# Neural-network predictions for possibly hypothetical materials

Crystal	Space group	Functional	ΔE_f [eV/atom]
Ni3 Pd3 Ti2	P3m1, trigonal	ML-DFT-r2SCAN	-0.46
Ge2 Li1 Nd1	Pnma, orthorhombic	ML-DFT-r2SCAN	-0.71
Ga3 S2 Te2	C2/m, monoclinic	ML-DFT-r2SCAN	-0.47
sodium lanthanum double sulfate (NaLa(SO4)2)	P-1, triclinic	ML-DFT-r2SCAN	-2.27
Ca1 Hf1 O8 V2	I-4m2, tetragonal	ML-DFT-r2SCAN	-3.10
Ca1 Pd6 Ta1	P4/mmm, tetragonal	ML-DFT-r2SCAN	-0.56
ScNbO4	Cmcm	ML-r²SCAN+rVV10	-3.27
Sr6Yb2As2Te5	R-3m	ML-r²SCAN+rVV10	-1.83
In2 Mg2 Ni1 Pt1	P42/nnm, tetragonal	ML-DFT-r2SCAN	-0.41
Cr1 Cu8 O20 Re1 Ti6	Ima2, orthorhombic	ML-DFT-HSE06	-2.02
Al2 Mo5 Si2 Ti1 V3	Imm2, orthorhombic	ML-DFT-r2SCAN	-0.39
ZrLuMg6	C2/c	ML-DFT-r2SCAN	0.00